* Ge(111)/Sc₂Pt interface: ML-DFT (r2SCAN) areal energy density of the interface -0.3 J m⁻²
* 4H-SiC(000-1)/Rh₃Te₂ interface: ML-DFT (r2SCAN) areal energy density of the interface 0.6 J m⁻²
* Tl on GaP(110): ML-DFT (r2SCAN) areal energy density of the interface 0.9 J m⁻²
* Sn4As3 on ZnO(0001): ML-DFT (r2SCAN) areal energy density of the interface 0.9 J m⁻²
* 6H-SiC(0001)/Hf₃Si₂ interface: ML-DFT (r2SCAN) areal energy density of the interface 1.8 J m⁻²
* AlN(10-10)/HfNi₂Ga interface: ML-DFT (r2SCAN) areal energy density of the interface 1.7 J m⁻²
* RuO2 on Ga2AsSb(001): ML-DFT (r2SCAN) areal energy density of the interface -1.8 J m⁻²
* ZnS(001)/W₅Si₃ interface: ML-DFT (r2SCAN) areal energy density of the interface 1.6 J m⁻²